Properties predicted by machine learning for known or invented materials (not first-principles results):

CsInAs₂S₇ (space group C2) by ML-r2SCAN+rVV10 => hole mass 2.07 m_e
MgAs₂ (space group I4₁22), molybdenum incorporated on the arsenic sublattice by ML-r2SCAN with HSE06 band edges (remark: further charges may be stable) => transition level above valence band (+1/0) 0.76 eV
Na₂AgS(101̄7) (space group R3̄m) by ML-r2SCAN => work function 2.67 eV
Ir (001) in contact with YVO₄ (100) by ML-r2SCAN+rVV10 with HSE06 band edges => electron barrier 0.77 eV
amorphous Ge18In22Se60 by ML-r2SCAN (remark: a learned potential made the glass) => static dielectric constant 15.6
Zn4Ga2As3I5 (space group Pmm2), (010) surface by ML-r2SCAN => surface energy 0.22 J/m²
Ba₂InSn₃ (space group Fmmm) by ML-r2SCAN => formation energy -0.62 eV per atom
Ge7S8 (space group Imm2), (001) surface by ML-r2SCAN => ionization energy 5.26 eV
TiAl/AlN (0001) stack by ML-r2SCAN with HSE06 band edges (remark: this method failed a lab check) => electron barrier 2.97 eV
Ga₁₉In₇Se₇₄ glass by ML-r2SCAN+rVV10 (remark: a learned potential made the glass) => formation energy -0.33 eV/atom
Ba₄Mo₃O₁₂(AsO₄) (space group C2) by ML-r2SCAN => formation energy -2.51 eV per atom
PbBi₂O₄ (space group P4̄) by ML-r2SCAN => hole mass 2.37 m_e
Li₂NaAs₃O₉ (space group P6₃/m) by ML-DD-r2SCANH with spin-orbit coupling => predicted band gap 7.84 eV
PbSnO₃/SrTi₀.₇₅Hf₀.₂₅O₃ heterostructure, pseudomorphic on KTaO₃(001) by an ML model of a dielectric-dependent hybrid with spin–orbit coupling (remark: this method failed a lab check) => hole barrier from the first layer into the second 0.47 eV
ErAuSn (100) grown on SrS (100) by ML-r2SCAN+rVV10 with HSE06 band edges (remark: 4f levels left out) => valence offset (film less substrate) 3.02 eV
MnTl₆C₃S₁₀ (space group C2/c) by ML-r2SCAN (remark: without LO-TO splitting) => highest zone-center phonon 976 cm⁻¹
65.9SnO₂–17.6Al₂O₃–10.6ZrO₂–5.9ZnO glass (mol%) by ML-r2SCAN (remark: a learned potential made the glass) => static dielectric constant 13.7
VNi₂B₃ (space group P3̄1m), vanadium vacancy diffusion, path: the easiest by ML-r2SCAN on a learned potential's paths => migration barrier 3.32 eV
Ag (001) in contact with Nb₂O₅ (110) by ML-r2SCAN+rVV10 with HSE06 band edges => electron barrier 1.12 eV
Ba2Mn3F10 (space group C2/m) by ML-r2SCAN+U => formation energy -3.48 eV per atom
C₂₄Li₄₄N₂O₄ (space group P1̄) by ML-r2SCAN+rVV10 => formation energy -0.44 eV per atom
MoMn₃Ga₂C₂ (space group P3m1) by ML-r2SCAN => plasma frequency 2.52 eV
Na₂MoCl₆ (space group R3̄) by ML-HSE06 => predicted band gap 1.33 eV
KCuSi₁₀O₂₁(111̄) (space group P2/c) by ML-r2SCAN+rVV10 => surface energy 1.10 J/m²